Neural-network predictions for possibly hypothetical materials (not first-principles results).

AgMg(110) on LiCl(001) (rock salt structure) by ML-r²SCAN+rVV10 (remark: this method failed a lab check) → θc 139 °
Al(111) on HfSi(111) (FeB structure) by ML-r²SCAN+rVV10 (remark: this method failed a lab check) → θc 0 °